At the ML-HSE06 with spin–orbit coupling level, a Ga0.25In0.75As/GaSb0.75As0.25 heterostructure on InAs(001) shows a predicted energy gap of the first layer of 0.27 eV.

At the ML-r2SCAN+rVV10 level, Cu2ZnSnTe2Se2 (Fmm2) shows a lattice vibrational free energy at 100 K of 17 meV/atom.

At the ML-r2SCAN+rVV10 level, a Ti8C5(01-12)/SrF2(110) junction shows an interface dipole potential of 2.6 eV.

According to ML-r²SCAN, intermetallic CaAl3 (Pm-3m) has a mean sound speed of 4.9 km/s.

At the ML-r2SCAN+rVV10 level, Cs3 O4 Sb1 (Pnma) shows a predicted slope of the minimum direct gap vs. ln(V/V0) of -2.9 eV.

According to ML-r2SCAN+rVV10 with HSE06 band edges, the point defect Sn_In in barium indium selenide (BaIn2Se4) (Fddd) (in the growth that favours it most) (remark: further charges may be stable) has an energy of formation for net charge 0 with the electron chemical potential at the VBM of 0.8 eV.

According to ML-r2SCAN shifted to the HSE06 gap, C8 N8 Ni2 W1 (I4/mcm) has a lowest photon energy with direct absorption coefficient α_dir ≥ 10 μm⁻¹ of 3.4 eV.

At the ML-r²SCAN level, intermetallic Y5Zn6In7Co2 (P4/nmm) shows a wavelength of the reflectance dip of 483 nm.

At the ML-r²SCAN level, Fr1 H2 In1 O8 P2 (P-1) shows an energy spacing of the two uppermost valence bands of 0.02 eV.

At the ML-r²SCAN level, mercury indium sulfide (Hg3InS4) (I-42m) shows a single-crystal elastic constant C13 of 52 GPa.

According to ML-r²SCAN, intermetallic Sr2NiIrZn6 (R-3m) has a σ_abs/V for a small spherical nanoparticle in water at λ = 700–1350 nm of 9 μm²/μm³.

According to ML-r²SCAN, lanthanum platinum antimonide (LaPtSb2) (Pnma) has an absorptive part of the interband relative permittivity at 2 eV of 15.